Learned estimates of DFT results for possibly hypothetical materials (not simulated directly).

PbSnO3/Ba0.5Pb0.5Hf0.25Ti0.75O3 heterojunction on a (001) LaGaO3 substrate by an ML model of a dielectric-dependent hybrid with spin–orbit coupling (remark: this method failed a lab check) -> valence band discontinuity ΔEv (positive if higher in PbSnO3) -0.25 eV
K0.5Ag0.5NbO3/SrZr0.75Hf0.25O3 heterojunction on a (001) SrTiO3 substrate by an ML model of a dielectric-dependent hybrid with spin–orbit coupling (remark: this method failed a lab check) -> valence band discontinuity ΔEv (positive if higher in K0.5Ag0.5NbO3) 0.87 eV
AgTaO3/BaSnO3 heterojunction on a (001) PbHf0.5Ti0.5O3 substrate by an ML model of a dielectric-dependent hybrid with spin–orbit coupling (remark: this method failed a lab check) -> valence band discontinuity ΔEv (positive if higher in AgTaO3) 1.06 eV
LaAl0.75Sc0.25O3/LaScO3 heterojunction on a (001) SrTiO3 substrate by an ML model of a dielectric-dependent hybrid with spin–orbit coupling (remark: this method failed a lab check) -> valence band discontinuity ΔEv (positive if higher in LaAl0.75Sc0.25O3) -0.09 eV
BaTiO3/PbZrO3 heterojunction on a (001) LaScO3 substrate by an ML model of a dielectric-dependent hybrid with spin–orbit coupling (remark: this method failed a lab check) -> valence band discontinuity ΔEv (positive if higher in BaTiO3) -0.51 eV
β-Y0.5In0.25Ga1.25O3/β-Al0.75In0.25GaO3 on β-In2O3(−201) by an ML model of a dielectric-dependent hybrid with spin–orbit coupling (remark: this method failed a lab check) -> valence band discontinuity ΔEv (positive if higher in β-Y0.5In0.25Ga1.25O3) 0.06 eV
CaHfO3/Sr0.5Pb0.5Zr0.5Ti0.5O3 on SrTiO3(001) by an ML model of a dielectric-dependent hybrid with spin–orbit coupling (remark: this method failed a lab check) -> valence band discontinuity ΔEv (positive if higher in CaHfO3) -1.33 eV
β-Al1.25In0.5Ga0.25O3/β-(In0.125Y0.875)2O3 heterojunction on a (010) β-Ga2O3 substrate by an ML model of a dielectric-dependent hybrid with spin–orbit coupling (remark: this method failed a lab check) -> valence band discontinuity ΔEv (positive if higher in β-Al1.25In0.5Ga0.25O3) -0.15 eV
β-Ga2O3/β-(Al0.625Ga0.375)2O3 heterojunction on a (001) β-Ga2O3 substrate by an ML model of a dielectric-dependent hybrid with spin–orbit coupling (remark: this method failed a lab check) -> valence band discontinuity ΔEv (positive if higher in β-Ga2O3) 0.19 eV
Ca0.5Pb0.5Zr0.25Ti0.75O3/BaSnO3 heterojunction on a (001) SrHfO3 substrate by an ML model of a dielectric-dependent hybrid with spin–orbit coupling (remark: this method failed a lab check) -> valence band discontinuity ΔEv (positive if higher in Ca0.5Pb0.5Zr0.25Ti0.75O3) 1.65 eV
PbSn0.25Ti0.75O3/SrSn0.25Ti0.75O3 heterojunction on a (001) NaTa0.75Nb0.25O3 substrate by an ML model of a dielectric-dependent hybrid with spin–orbit coupling (remark: this method failed a lab check) -> valence band discontinuity ΔEv (positive if higher in PbSn0.25Ti0.75O3) 1.16 eV
PbZr0.5Ti0.5O3/Sr0.5Pb0.5HfO3 heterojunction on a (001) K0.5Ag0.5NbO3 substrate by an ML model of a dielectric-dependent hybrid with spin–orbit coupling (remark: this method failed a lab check) -> valence band discontinuity ΔEv (positive if higher in PbZr0.5Ti0.5O3) 0.11 eV
β-Ga2O3/β-(Al0.125Ga0.875)2O3 heterojunction on a (010) β-In0.25Ga1.75O3 substrate by an ML model of a dielectric-dependent hybrid with spin–orbit coupling (remark: this method failed a lab check) -> valence band discontinuity ΔEv (positive if higher in β-Ga2O3) -0.03 eV
SrZrO3/Ba0.5Sr0.5ZrO3 on BaSnO3(001) by an ML model of a dielectric-dependent hybrid with spin–orbit coupling (remark: this method failed a lab check) -> valence band discontinuity ΔEv (positive if higher in SrZrO3) -0.03 eV
β-AlGaO3/β-AlIn0.25Ga0.75O3 on β-Al0.25In0.25Ga1.5O3(010) by an ML model of a dielectric-dependent hybrid with spin–orbit coupling (remark: this method failed a lab check) -> valence band discontinuity ΔEv (positive if higher in β-AlGaO3) 0.09 eV
AgNbO3/Ba0.5Sr0.5Zr0.75Sn0.25O3 heterojunction on a (001) CaZr0.75Ti0.25O3 substrate by an ML model of a dielectric-dependent hybrid with spin–orbit coupling (remark: this method failed a lab check) -> valence band discontinuity ΔEv (positive if higher in AgNbO3) 1.31 eV